Estimates for ideal, clean interfaces

## R$\bar{3}$m CuInO$_2$(01$\bar{1}$2) on an I4$_1$/amd HfSiO$_4$(100) substrate
ML-estimated r²SCAN+rVV10 results
interfacial work of separation: 1.45 J/m²